formula; symmetry; functional; predicted band gap [eV]
Pt3TiSi2; P6322; ML-DFT-r2SCAN; 0.0